We used a machine-learned model to estimate what the named method would give for every value below; these are not calculations or measurements. Some random noise has been added.

Estimated HSE06 predicts the binding energy E_b (neutral defects, energy cost of separating the pair) for the Bi_Zr-Hfᵢ associate in baddeleyite (O₂Zr) to be about 2.5 eV.
As for a complex of a missing tin atom and a ruthenium-for-tin substitution in cassiterite (SnO2), the binding energy Eb (neutral pair from neutral constituents, > 0 is attractive) with estimated HSE06 comes out at 2.7 eV.
At the estimated r2SCAN+rVV10 level, the work of adhesion (energy per area to part the interface into relaxed surfaces, leaving the impurity where the energy is lower) for a film of Cu(111) on LiF(110) with 9.9 P atoms per square nanometre at the interface (remark: this method failed a lab check: a work of adhesion's change between two substrates) is 0.36 J m⁻².
Q: What is the estimated HSE06 complex binding energy for neutral pair from neutral constituents (energy released on pairing) for the Zn–Ti complex (Zn_{i}–Ti_{i}) in diamond-cubic Ge (#227)? A: 1.07 eV.
For the association energy (neutral defects, positive means attraction) for N incorporated on the O sublattice adjacent to an interstitial Au atom in rhombohedral perovskite AlLaO3, the estimated HSE06 value is 1.5 eV.
This section concerns In on Hf's site next to Si on O's site in HfO2 (Pca21), whose binding energy (positive if they attract) (between neutral defects) in estimated HSE06 is about 2.26 eV.
Entry for the Pt interstitial at the Si(110) face beneath a layer of PtGe$_2$ (CaCl2 type) (remark: an idealized interface): estimated r2SCAN segregation energy (dopant energy at the best interface site minus that inside the semiconductor) = about -2.2 eV.
